Surrogate-model predictions

[ML-HSE06] 4H-SiC, Mg_Si-Cu_i complex: binding energy (positive if they attract) (Fermi level at the conduction band's bottom) = 0.77 eV
[ML-estimated HSE06] ferroelectric orthorhombic HfO2, In on Hf's site next to Mg on Hf's site (remark: shallow levels aren't counted): E(0/-1) − E_VBM = 1.02 eV